Sm on Ag's site in Ag2CdSnSeS3 (Cm) was studied in an ML model of the study of a defect (r²SCAN+rVV10, against HSE06's band edges) (remark: further charges may be stable), where its defect formation energy E_f (EF at midgap, most favorable chemical potentials) equals 2.0 eV.

Within ML-r²SCAN+rVV10 with HSE06 band edges, a vacancy on the molybdenum sublattice (V_{Mo}) in Mo₃Te₂Se₄ (P-6m2) (in the growth limit that most favours this defect) (remark: further charges may be stable) is found to have a formation energy (EF = Eg/2) of 2.8 eV.

Within an ML model of the study of a defect (r²SCAN+rVV10, against HSE06's band edges), interstitial H in MoAs2Te2 (P3m1) (remark: further charges may be stable) is found to have a defect formation energy E_f (EF at midgap, most favorable chemical potentials) of 1.3 eV.

An indium antisite on the tantalum site (In_{Ta}) in InTaO₄ (indium tantalate) (C2/c) (in the growth limit that most favours this defect) was studied in ML-r²SCAN with HSE06 band edges (remark: further charges may be stable), where its formation energy (EF = Eg/2) equals 1.6 eV.